monoclinic NiTl2O4 (space group C2, no. 5) was studied in ML-r²SCAN (remark: without LO-TO splitting), where its highest phonon wavenumber at q = 0 (without LO–TO splitting) equals 543 cm⁻¹.
Within ML-r²SCAN+rVV10, the (102) facet of tetragonal BeAg2GeS4 (space group I-4, no. 82) is found to have an ionisation energy of 6.0 eV.
Within ML-r²SCAN, GdIn2O4 (space group P21/m) is found to have an estimated bandgap of 0.1 eV.
rhombohedral Ga3Se4 (space group R-3m, no. 166) was studied in ML-PBEsol + spin-orbit coupling, where its electron-phonon resistivity at 300 K equals 51 μΩ cm.
Within ML-r²SCAN+rVV10, orthorhombic La2BaS4 (space group Cmcm, no. 63) is found to have a hole effective mass of 1.8 mₑ.
monoclinic CdSb2Se4 (space group C2/m, no. 12) was studied in ML-r²SCAN+rVV10, where its electron effective mass m* equals 0.26 mₑ.
Mg3La on Ga2AsSb(110) was studied in ML-r²SCAN with HSE06 band edges (remark: this method failed a lab check), where its n-SBH equals 0.1 eV.
a β-(Al0.75Ga0.25)2O3/β-(Al0.375Ga0.625)2O3 heterostructure on β-Al1.25In0.25Ga0.5O3(001) was studied in an ML model of a dielectric-dependent hybrid + spin-orbit coupling (remark: this method failed a lab check), where its band offset VBM(β-Al1.5Ga0.5O3) − VBM(β-Al0.75Ga1.25O3) equals -0.2 eV.
Within ML-r²SCAN+rVV10, orthorhombic ReI3 (space group Cmcm, no. 63) is found to have an electron effective mass m* of 4 mₑ.
Within ML-HSE06, monoclinic Cs4UO11Zr3 (space group C2/c, no. 15) is found to have an estimated bandgap of 4.1 eV.
Within ML-HSE06, the (0001) facet of rhombohedral CrGaF6 (space group R-3, no. 148) (from the bulk band edges) is found to have an ionisation energy of 10.6 eV.
the aluminum(100)/monolayer phosphorene contact was studied in ML-r²SCAN+rVV10, where its unrelaxed work of separation W_sep equals 0.7 J/m^2.
orthorhombic BiNa2Cs (space group Pmmn, no. 59) was studied in ML-r²SCAN+rVV10, where its electron effective mass m* equals 0.11 mₑ.
the AgZn/3C-SiC(001) contact was studied in ML-r²SCAN with HSE06 band edges (remark: this method failed a lab check), where its n-SBH equals 0.5 eV.
monoclinic VRuF3 (space group P2_1/m, no. 11) was studied in ML-r²SCAN+rVV10, where its ΔE_f equals -2.1 eV atom⁻¹.
B on C's site in SiC (space group P3m1) was studied in ML-r²SCAN with HSE06 band edges (remark: further charges may be stable), where its (0/1-) level relative to the valence band maximum equals 0.9 eV.